Estimates for ideal, clean interfaces

[ML-r2SCAN+rVV10] CdSiAs₂(101) covered by TiB₂(101̄2) (remark: this method failed a lab check: work of separation): work of separation = 1.89 J/m²